Surrogate-model predictions

At the surrogate r2SCAN+rVV10 level, Sr2Ru3O10(100) [C2/m] on a ThTe(110) [Pm-3m] substrate shows a W_sep of 4.53 J m-2.

At the surrogate r2SCAN+rVV10 level, TiRu(111) [Pm-3m] on a Mo(100) [Im-3m] substrate shows a W_sep of 4.97 J m-2.

At the surrogate r2SCAN+rVV10 level, In(101) deposited on CeO2(110) (remark: this method failed a lab check: a work of adhesion's change between two substrates) shows a W_sep of 1.28 J m-2.

At the surrogate r2SCAN+rVV10 level, Pd(001) on KTaO3(110) (cubic perovskite structure) (remark: this method failed a lab check: a work of adhesion's change between two substrates) shows a W_sep of 1.05 J m-2.